| Compound | Space group | Case | Functional | Remark | Result |
|---|---|---|---|---|---|
| BaNb7O9(001)/TlBiTe2(0001) contact | - | - | ML-r²SCAN+rVV10 with HSE06 band edges | this method failed a lab check | φ_Bn -0.70 eV |
| Ac2U2O7 | Fd-3m, No. 227 | - | ML-r²SCAN+U+rVV10 | - | bulk elastic modulus 145 GPa |
| Na3LiMg2O9 | R-3m, No. 166 | - | ML-r2SCAN | - | clamped-ion permittivity ε_∞ computed with the r2SCAN functional 2.70 |
| YCoNi | P-1 | (001) surface | ML-r2SCAN | - | surface energy γ 1.52 J/m^2 |
| ScTi2Mn | C2/m, No. 12 | - | ML-r2SCAN | - | E_form 0.00 eV atom⁻¹ |
| Co(0001)/ML GeS contact | - | - | ML-r²SCAN+rVV10 with HSE06 band edges | this method failed a lab check | φ_Bn 1.02 eV |
| La3In5NiN10 | P31, No. 144 | - | ML-r2SCAN | - | estimated E_g 0.35 eV |
| KMgF3 (potassium magnesium trifluoride) | Pm-3m, No. 221 | temperature: 300 K | ML-r2SCAN | - | lattice contribution to thermal conductivity in the isotopically pure limit 7.3 W/mK |
| I-42m Cu2HgGeS4(110) on P-3m1 La2O3(0001), fit 2 | - | - | ML-r²SCAN+rVV10 with HSE06 band edges | - | valence-band edge of Cu2HgGeS4 above that of La2O3 1.31 eV |
| La2MgO3F2 | Cccm | (131) surface, from the bulk band edges | ML-HSE06 | - | E_vac − E_VBM 6.40 eV |
| amorphous bismuth barium zirconium oxide (Bi0.54Ba0.36Zr0.1O1.37) | - | - | ML-r²SCAN+rVV10 | a learned potential made the glass | ΔE_form -2.12 eV atom⁻¹ |
| TiPd3 | Pmmm, No. 47 | - | ML-PBEsol + SOC | - | electrical resistivity at 300 K 24.3 μΩ-cm |
| CuAu5Al | P4/mmm, No. 123 | - | ML-r2SCAN | - | plasma frequency 7.60 eV |
| P4/mbm KAlF4(001) on Amm2 BaTiO3(010) | - | - | ML-r²SCAN+rVV10 with HSE06 band edges | - | valence-band edge of KAlF4 above that of BaTiO3 -2.42 eV |
| As10H6OS2 | P212121 | - | ML-r²SCAN+rVV10 | - | hole effective mass m_p* 2.58 m_e |
| Ba4Ca12La3Y | P-3m1 | - | ML-r2SCAN | - | bulk elastic modulus 15.8 GPa |